# Surrogate-model predictions for possibly hypothetical materials (not simulated directly)

With ML-r²SCAN+rVV10, we obtain for Bi2TeSeBr2 in P3m1 an estimated Eg of 1.3 eV.